# A fitted model's guesses (not simulated directly)

Within ML-r²SCAN+U shifted to the HSE06 gap, Cu$_{4}$Mo$_{2}$SO$_{7}$ in Pmm2 is found to have a long-wavelength refractive index of 2.6.
Within ML-r²SCAN+rVV10, the cubic YZn(110)/orthorhombic SrSn(010) interface is found to have a ΔΦ (YZn relative to SrSn) of 1.7 eV.
BeFe$_{2}$Si$_{3}$ in Cmcm was studied in ML-r²SCAN, where its square root of the mean-square Fermi velocity equals 4.0 ×10⁵ m/s.
TiHfCAu in P4mm was studied in ML-r²SCAN, where its intensity reflection coefficient at 450 nm equals 40 %.
Within ML-HSE06, BAsO3 in P21/c is found to have an optical reflectivity at photon energies below E$_{g}$ of 0.07.
Within ML-r²SCAN, Ni$_{2}$RhPdSi$_{2}$ in P4mm is found to have a ρλ of 16 ×10⁻¹⁶ Ω m².
BaSr$_{2}$CaPd in R$\bar{3}$m was studied in ML-rev-vdW-DF2, where its density equals 3.4 g/cm³.
Ru$_{2}$HfIn in Fm$\bar{3}$m was studied in ML-r²SCAN, where its estimated fundamental gap including spin–orbit effects equals 0.0 eV.